compound; space group; system; functional; isochoric heat capacity [MJ/(m³ K)]
SrCaTe3Mo3O14; P3; for T = 300 K; ML-r²SCAN; 2.13
Cd2Sb2O7; C2/m; at 300 K; ML-r²SCAN; 2.31